Properties predicted by machine learning for materials that may not exist (not first-principles results):

* Hf2ZrPt4Sb4 (I-42m): ML-r²SCAN largest harvesting figure 0.0 GPa
* SrAg2SnTeS3 (P1): ML-r2SCAN+rVV10 and r2SCAN largest harvesting figure 3.2 GPa
* BeZn<sub>3</sub>Cd<sub>8</sub>Te<sub>8</sub>Se<sub>4</sub> (#4): ML-r²SCAN largest harvesting figure 0.1 GPa
* BTaO<sub>4</sub> (#152): ML-r²SCAN largest harvesting figure 2.8 GPa